Surrogate-model predictions

| formula | functional | remark | result |
|---|---|---|---|
| R-3m CuAlO2(01-12) on P31c Ge3N4(10-10) | surrogate r2SCAN+rVV10 | - | work of separation (WoS) 1.4 J/m^2 |
| TiH2(101) deposited on NiS(02-21) | surrogate r2SCAN+rVV10 | - | work of separation (WoS) 1.9 J/m^2 |
| CoAl(110) coating on Nb2O5(111) (B-type pentoxide structure) | surrogate r2SCAN+rVV10 | this method failed a lab check: a work of adhesion's change between two substrates | interfacial cleavage energy 1.3 J/m^2 |
| Cu(111) deposited on HgIn(11-20) | surrogate r2SCAN+rVV10 | - | work of separation (WoS) 1.9 J/m^2 |
| CuZn(110) coating on Re-terminated ReB2(0001) (rhenium diboride structure) | surrogate r2SCAN+rVV10 | this method has passed no lab check, and failed one on pairs that react | interfacial cleavage energy 3.9 J/m^2 |
| I4/mcm Hf2Si(001) on P42/ncm AuI(001) | surrogate r2SCAN+rVV10 | this method failed a lab check: work of separation | work of separation (WoS) 2.2 J/m^2 |
| P4/mmm FePt(001) on P63/mmc Hf(10-10) | surrogate r2SCAN+rVV10 | - | work of separation (WoS) 5.3 J/m^2 |
| F-43m GaP(111)A on Pnma YCuS2(001) | surrogate r2SCAN+rVV10 | - | work of separation (WoS) 0.8 J/m^2 |
| MgTe2O5(001) deposited on LiOH(001) | surrogate r2SCAN+rVV10 | - | work of separation (WoS) 0.2 J/m^2 |
| Na(110) deposited on monoclinic Ga2O3(100) | surrogate r2SCAN+rVV10 | this method failed a lab check: work of separation | work of separation (WoS) 0.8 J/m^2 |
| Nb3Pt(110) deposited on AlF3(01-12) | surrogate r2SCAN+rVV10 | this method failed a lab check: work of separation | work of separation (WoS) 1 J/m^2 |
| Mo3B2(100) deposited on Cu2CdSnTe4(001) | surrogate r2SCAN+rVV10 | this method failed a lab check: work of separation | work of separation (WoS) 2.5 J/m^2 |
| Ag(111) deposited on LaGaO3(110) | surrogate r2SCAN+rVV10 | this method failed a lab check: work of separation | work of separation (WoS) 0.6 J/m^2 |
| TiO2(112) [I4_1/amd] deposited on Ba3SiO5(110) | surrogate r2SCAN+rVV10 | - | work of separation (WoS) 1.5 J/m^2 |
| Fm-3m TiN(100) on Cmc21 Ag2GeS3(110) | surrogate r2SCAN+rVV10 | this method failed a lab check: work of separation | work of separation (WoS) 1.2 J/m^2 |
| 1T'-MoTe2(001) deposited on SrPd5(10-10) | surrogate r2SCAN+rVV10 | - | work of separation (WoS) 1.4 J/m^2 |
| Cd(0001) on MgF2(100) (rutile structure) | surrogate r2SCAN+rVV10 | this method failed a lab check: a work of adhesion's change between two substrates | interfacial cleavage energy 0.3 J/m^2 |
| Nb3B4(001) deposited on SrAg5(10-10) | surrogate r2SCAN+rVV10 | - | work of separation (WoS) 2.6 J/m^2 |
| HfSiS(001) deposited on CuSe2(101) | surrogate r2SCAN+rVV10 | - | work of separation (WoS) 0.3 J/m^2 |
| MnGa(001) deposited on tetragonal ZrO2(001) | surrogate r2SCAN+rVV10 | this method failed a lab check: work of separation | work of separation (WoS) 1.8 J/m^2 |
| BeSe(110) deposited on BaSb2O6(10-12) | surrogate r2SCAN+rVV10 | - | work of separation (WoS) 1 J/m^2 |
| TbZn(110) deposited on Ir(111) | surrogate r2SCAN+rVV10 | - | work of separation (WoS) 4.3 J/m^2 |
| Hf3Ge2(100) deposited on KH(110) | surrogate r2SCAN+rVV10 | this method failed a lab check: work of separation | work of separation (WoS) 1 J/m^2 |
| Pt3Si(11-1) deposited on BaGeO3(001) | surrogate r2SCAN+rVV10 | this method failed a lab check: work of separation | work of separation (WoS) 1.3 J/m^2 |